ML-r²SCAN+rVV10 predicts that bilayer MoCu2Se4 (remark: this method failed a lab check) has a W_sep of 0.316 J/m^2.
ML-r²SCAN+rVV10 predicts that bilayer VAgSb2Se6 (remark: this method failed a lab check) has a W_sep of 0.343 J/m^2.
ML-r²SCAN+rVV10 gives bilayer ReSSe (remark: this method failed a lab check) a W_sep of 0.340 J/m^2.
ML-r²SCAN+rVV10 gives bilayer HfTiSe4 (remark: this method failed a lab check) a W_sep of 0.306 J/m^2.
ML-r²SCAN+rVV10 gives bilayer CuBiP2Se6 (group 148) (remark: this method failed a lab check) a W_sep of 0.271 J/m^2.
ML-r²SCAN+rVV10 gives bilayer NbTe2 in the 1T′ phase (remark: this method failed a lab check) a W_sep of 0.452 J/m^2.
ML-r²SCAN+rVV10 gives bilayer La2Se (remark: this method failed a lab check) a W_sep of 0.369 J/m^2.
ML-r²SCAN+rVV10 predicts that bilayer NbTe4I (remark: this method failed a lab check) has a W_sep of 0.284 J/m^2.